Surrogate-model predictions

ML-r²SCAN+rVV10 gives Al(001) in contact with Ta2C(01−12) (remark: this method has passed no lab check, and failed one on pairs that react) an ideal work of separation of 3.3 J/m2.
ML-r²SCAN+rVV10 predicts that tetragonal Mo5Si3(110) on an orthorhombic ScAlN2(110) [wurtzite (10-10)] substrate (remark: this method failed a lab check: work of separation) has an ideal work of separation of 2.3 J/m2.
ML-r²SCAN+rVV10 gives Fd-3m LaNi2(110) on P63/mmc V2AlC(0001) an ideal work of separation of 3.82 J/m2.
ML-r²SCAN+rVV10 predicts that P63/mcm Ti5Si3(0001) on P-3m1 Tm2O2S(0001) (remark: this method failed a lab check: work of separation) has an ideal work of separation of 2.27 J/m2.
ML-r²SCAN+rVV10 gives monoclinic CuAl(10-1) on a rhombohedral ZnPdF6(0001) substrate (remark: this method failed a lab check: work of separation) an ideal work of separation of 5.33 J/m2.
ML-r²SCAN+rVV10 gives cubic VN(100) on a cubic CoSi(100) substrate an ideal work of separation of 1.86 J/m2.
ML-r²SCAN+rVV10 predicts that cubic V3Si(110) on a cubic MgAu(110) substrate has an ideal work of separation of 2.89 J/m2.
ML-r²SCAN+rVV10 predicts that hexagonal Be(10-11) on a bcc Cr(110) substrate has an ideal work of separation of 4.08 J/m2.
ML-r²SCAN+rVV10 gives orthorhombic P2O5(100) on a rhombohedral KYS2(10-14) substrate an ideal work of separation of 0.31 J/m2.
ML-r²SCAN+rVV10 predicts that hexagonal Ti2GaC(0001) on a trigonal La2O3(01-11) substrate (remark: this method failed a lab check: work of separation) has an ideal work of separation of 1.81 J/m2.
ML-r²SCAN+rVV10 predicts that trigonal TiTe2(0001) on a rhombohedral AgScO2(0001) substrate (remark: this method failed a lab check: work of separation) has an ideal work of separation of 1.02 J/m2.
ML-r²SCAN+rVV10 gives cubic AlP(110) on a monoclinic PbTi3O7(100) substrate an ideal work of separation of 1.16 J/m2.
ML-r²SCAN+rVV10 gives cubic YbHg(100) on a trigonal Ti3O(10-11) substrate an ideal work of separation of 2.68 J/m2.
ML-r²SCAN+rVV10 predicts that double perovskite Ca3WO6(10-1) on a rhombohedral RbDyO2(10-14) substrate has an ideal work of separation of 1.12 J/m2.
ML-r²SCAN+rVV10 gives trigonal SrSb2O6(11-20) on a trigonal La2O2Se(0001) substrate an ideal work of separation of 1.43 J/m2.
ML-r²SCAN+rVV10 gives rutile RuO2(100) on a D0a TaNi3(010) substrate an ideal work of separation of 4.08 J/m2.
ML-r²SCAN+rVV10 predicts that hexagonal Mg(10-11) on a TiSi2(111) (Fddd) substrate has an ideal work of separation of 1.6 J/m2.
ML-r²SCAN+rVV10 gives L12 HfIr3(111) on a monoclinic MoO2(010) substrate an ideal work of separation of 2.98 J/m2.
ML-r²SCAN+rVV10 predicts that cubic Cu3NbS4(100) on an orthorhombic Gd3NbO7(010) substrate has an ideal work of separation of 1.01 J/m2.
ML-r²SCAN+rVV10 gives trigonal MgAl2C2(0001) on a rhombohedral ZrCl2(0001) substrate an ideal work of separation of 0.33 J/m2.
ML-r²SCAN+rVV10 gives cubic Ta3Al2C(100) on a fcc Co(100) substrate an ideal work of separation of 4.49 J/m2.
ML-r²SCAN+rVV10 gives tetragonal TaAs(103) on a cubic AgBr(100) substrate (remark: this method failed a lab check: work of separation) an ideal work of separation of 0.75 J/m2.
ML-r²SCAN+rVV10 predicts that tetragonal MoSi2(110) on a hexagonal FeSn(0001) substrate has an ideal work of separation of 3.87 J/m2.
ML-r²SCAN+rVV10 gives tetragonal ScPO4(110) on an orthorhombic PdF4(010) substrate an ideal work of separation of 0.57 J/m2.
ML-r²SCAN+rVV10 predicts that hexagonal Zr5Al3C(10-10) on a fcc Ni(100) substrate has an ideal work of separation of 4.25 J/m2.
ML-r²SCAN+rVV10 gives Pm-3m ThRh3(111) on P63/mmc Nb2GaC(0001) an ideal work of separation of 4.61 J/m2.
ML-r²SCAN+rVV10 predicts that orthorhombic ZrSi(010) on a monoclinic HfSe3(101) substrate (remark: this method failed a lab check: work of separation) has an ideal work of separation of 1.21 J/m2.
ML-r²SCAN+rVV10 predicts that C15 ScNi2(110) on a cubic Rb2O(110) substrate (remark: this method failed a lab check: work of separation) has an ideal work of separation of 1.81 J/m2.
ML-r²SCAN+rVV10 gives tetragonal YSi2(001) on a cubic RuAl(100) substrate an ideal work of separation of 5.49 J/m2.
ML-r²SCAN+rVV10 predicts that tetragonal Ta5Si3(110) on a hexagonal Hf5Al3N(10-10) substrate has an ideal work of separation of 3.77 J/m2.
ML-r²SCAN+rVV10 predicts that hexagonal Mg(0001) on a rhombohedral Ba2BiSbO6(0001) substrate (remark: this method failed a lab check: work of separation) has an ideal work of separation of 1.19 J/m2.
ML-r²SCAN+rVV10 predicts that Sr(111) in contact with C54-type TiSi2(010) (remark: this method has passed no lab check, and failed one on pairs that react) has an ideal work of separation of 1.84 J/m2.